Estimated by a model fitted to DFT

At the ML-predicted r²SCAN+rVV10 level, trigonal HfTe2(0001) deposited on body-centered cubic Mo(110) shows an ideal work of separation (W_sep) of 1.47 J m⁻². At the ML-predicted r²SCAN+rVV10 level, Pm-3m YMg(110) on Fm-3m Cu(111) shows an ideal work of separation (W_sep) of 2.78 J m⁻². At the ML-predicted r²SCAN+rVV10 level, P6/mmm YCo5(0001) on R-3 ZnTiO3(0001) (remark: this method failed a lab check: work of separation) shows an ideal work of separation (W_sep) of 2.08 J m⁻². At the ML-predicted r²SCAN+rVV10 level, 3C-Ag(111) deposited on CrB-type TaB(010) shows an ideal work of separation (W_sep) of 3.21 J m⁻².